Machine-learning estimates, not calculations

crystal  case  method  remark  result
ferroelectric orthorhombic HfO2  Hf substituting for O paired with N at a site normally held by O at nearest-neighbour distance  surrogate HSE06  shallow levels aren't counted  ε(-2/-3) referenced to the valence band edge 5.55 eV
silicon  Ta on Si's site next to Zn on Si's site  ML-estimated HSE06  shallow levels aren't counted  position of the +1/0 level above the VBM 0.04 eV